# A fitted model's guesses (not calculations)

With ML-r2SCAN+rVV10 with HSE06 band edges, we obtain for the rock salt-type BaO(001)–Pb(001) interface an electron barrier of 1.45 eV. Calculations on the Hg<sub>0.25</sub>Zn<sub>0.75</sub>S<sub>0.0625</sub>Te<sub>0.9375</sub>/InN<sub>0.375</sub>Sb<sub>0.625</sub> interface, strained to Al<sub>0.1875</sub>Ga<sub>0.8125</sub>P (110) with ML-HSE06 with spin–orbit coupling (remark: this method failed a lab check) yield a hole barrier from the first layer into the second of -0.56 eV.